{"formula": "In0.4375Ga0.5625As/In0.8125Al0.1875As0.3125P0.6875 on GaP(001)", "xc": "ML-HSE06+SOC", "remark": "this method failed a lab check", "VBO (first layer − the second layer) [eV]": 0.41}